# Values estimated by a neural network

| Compound | Space group | Case | Method | Remark | Result |
|---|---|---|---|---|---|
| Y2NiPdO6 | R-3 | - | ML-r2SCAN+U | - | incompressibility 178 GPa |
| P-62m Pd2Ge(10-10) on C2/c Lu2SiO5(11-1) | - | - | ML-r2SCAN+rVV10 with HSE06 band edges | this method failed a lab check | electron barrier height 2.82 eV |
| Pb2Ti3O8 | C2/m | niobium-on-titanium substitution (NbTi) | an ML model of the study of a defect (r2SCAN+rVV10, against HSE06's band edges, with one trapped carrier's self-interaction removed) | further charges may be stable | defect formation energy (DFE) with E_F at the center of the band gap, under defect-favoring growth conditions 0.31 eV |
| CaAg3Au2(40-3) surface | C2/m | - | ML-PBEsol | - | vacuum work function 4.00 eV |
| Y7GeW8O32 | P3m1 | - | ML-r2SCAN+U | - | m_e* 4.2 m0 |
| KCr6FeSe2O23 | Cmcm | - | ML-r2SCAN+U | - | m_e* 7.5 m0 |
| ordered AgIn0.5Al0.5Se2 | I-4 | tin-on-indium substitution (SnIn) | ML-HSE06 | further charges may be stable | (+1/0) CTL above the VBM 1.40 eV |
| Ga2Rh2Sn | Immm | - | ML-r2SCAN | - | estimated band gap 0.00 eV |